Machine-learned estimates follow: all values approximate what the named method would give, and none is a calculation or measurement. Some random noise has been added.

With the ML-predicted HSE06 functional, the binding energy (separated minus paired, all defects neutral) for P at a site normally held by O next to the P_O substitutional defect in wurtzite ZnO works out to 0.7 eV.
Within the ML-predicted r2SCAN approximation, the segregation energy (negative when the best interface site is more stable than a site inside the semiconductor) for an interface between TaSi2 and Ge(111) containing an interstitial Li atom (remark: an idealized interface) takes the value about -0.3 eV.
As for the Mo(110)/anti-anatase-type Mo2N(001) stack with 9.2 B atoms per square nanometre between the layers (remark: this method has passed no lab check, and failed one on pairs that react), the relaxed work of separation (cost per unit area of detaching the film, with the impurity on the more favourable face) with ML-predicted r2SCAN+rVV10 comes out at 4.6 J/m2.
Density functional theory with ML-predicted HSE06 puts the binding energy (energy released when two neutral defects form a neutral pair) for Nb on a host lattice site and the Ge monovacancy on neighbouring sites in Ge at about 2.83 eV.
Note on interstitial O and the Cd_B substitutional defect side by side in zinc-blende BAs (remark: all defects neutral): binding energy with ML-predicted HSE06 is about 1.0 eV.
If ML-predicted HSE06 is used for the vacancy-centred Ga2C2V cluster in silicon (remark: all defects neutral), the resulting total cluster binding energy is 3.4 eV.
With exchange and correlation described by ML-predicted HSE06, the pairwise binding energy for a complex of interstitial Al and the Re-on-Si substitution at nearest-neighbour separation in SiO2 (P3221) (remark: all defects neutral) is 5.78 eV.
Method: ML-predicted HSE06; property: total complex binding energy (summed formation energies of the neutral constituents minus that of the neutral cluster); structure: the vacancy-dopant cluster Zn2BeV in Ge; value: 2.7 eV.
ML-predicted r2SCAN relaxed separation work for the Sn(100)-on-Fe2P-type Pd2Si(10-11) interface carrying C impurities at 1.1e15 cm⁻² (remark: not checked against measurements): 0.67 J/m2.
As for Ag(111)/rhombohedral perovskite-type LaAlO3(10-14) with O impurities at 1.1e15 cm⁻² between film and substrate (remark: this method failed a lab check: a work of adhesion's change between two substrates), the interfacial work of separation (both surfaces relaxed, impurity retained by the one that binds it more strongly) with ML-predicted r2SCAN+rVV10 comes out at about 1.4 J/m².
The pair stabilization energy (energy saved by combining two neutral defects into a neutral complex) for the nearest-neighbour configuration of Mg substituting for Si and one F atom in an interstitial position in Si (Fd-3m), according to ML-predicted HSE06, is about 1.8 eV.
In the ML-predicted HSE06 description of a pair of adjacent defects in SnO (P4/nmm) comprising the S-on-O substitution and an empty O lattice site, the defect-pair binding energy (all species neutral, positive for attraction) is about 1.1 eV.
ML-predicted HSE06 | Na on a host lattice site and a single S atom replacing Si side by side in silicon | neutral-state binding energy | about 3.2 eV
We report the ML-predicted r2SCAN work of separation for the Al(111)/AlF3(01-12) (rhombohedral trifluoride structure) interface with 0.30 ML of S (remark: not checked against measurements) as 0.3 J/m².
